| Compound | Symmetry | System | Theory | Migration energy [eV] |
|---|---|---|---|---|
| YZnO3 | Pnma | O migration by the vacancy mechanism, path: the easiest | ML-r2SCAN+U on a learned potential's paths | 0.72 |